A fitted model's guesses (not first-principles results)

When the junction between β-Al₀.₅In₀.₂₅Ga₁.₂₅O₃ and β-Al₁.₅In₀.₅O₃ on a (010) β-Al₀.₅In₀.₂₅Ga₁.₂₅O₃ substrate is calculated with an ML model of a dielectric-dependent hybrid+SOC (remark: this method failed a lab check), the CBM of β-Al₁.₅In₀.₅O₃ relative to β-Al₀.₅In₀.₂₅Ga₁.₂₅O₃ is 0.58 eV.